Compound & Functional & Valence band offset ΔEv (positive if lower in Cu2ZnGeS4) [eV] \\
\hline
tetragonal magnesium hydride (100)/tetragonal copper zinc germanium sulfide (001) interface & ML-r²SCAN+rVV10 with HSE06 band edges & -2.62 \\